Learned estimates of DFT results for real and hypothetical materials:

[ML-r2SCAN] intermetallic RhIrZnAl (F4̄3m): ⟨ε2^inter⟩ (800–2500 nm) = 13.1
[ML-r2SCAN] Co5PdIn2 (I4/mmm): unscreened Drude plasma energy = 5.13 eV
[ML-r2SCAN] intermetallic ScMo₂Ga (F4̄3m): optical reflectivity R at 450 nm = 54.0 %
[ML-r2SCAN] As₂BiCuHf₃NiSc (I4̄m2): ⟨ε2^inter⟩ (800–2500 nm) = 21.6
[ML-r2SCAN] CaMo₂O₁₂V₂ (P2₁/c): sum of infrared (IR) band intensities = 22919 km/mol
[ML-r2SCAN] In2CrTeO8 (Cmmm): transverse sound velocity = 3.62 km s⁻¹
[ML-r²SCAN+rVV10] Y₄AlSb₄ (yttrium aluminum antimonide) (P4₂/nmc): real part of the dielectric constant at a wavelength of 633 nm = 8.9
[ML-r²SCAN+rVV10 shifted to the HSE06 gap] TlCuPaSe₃ (thallium copper protactinium selenide) (Cmcm): refractive index at 589 nm = 2.88